# Machine-learning estimates for possibly hypothetical materials

ML-r2SCAN+rVV10 with HSE06 band edges gives monolayer PdS2 on Nb(110) (remark: this method failed a lab check) a Schottky barrier to the conduction band of 1.27 eV. ML-rev-vdW-DF2 predicts that LuMgGaS4 in Imma has a ΔHf of -1.43 eV/atom. ML-r2SCAN+rVV10 predicts that a (010)-oriented surface of K₂PaS₃ in #12 (from the bulk band edges) has a VBM depth below vacuum of 3.02 eV. ML-r2SCAN+rVV10 predicts that Rb₂₁Fe₇Sb₃S₂₅ in #26 (300 K) has a κL (isotopically pure) of 0.43 W m⁻¹ K⁻¹.